Surrogate-model predictions

ML-estimated HSE06 gives a single Si atom replacing O paired with substitutional Si on the Hf site at nearest-neighbour distance in monoclinic HfO2 (remark: shallow levels aren't counted) a thermodynamic +6/+4 level above the valence band of 1.75 eV.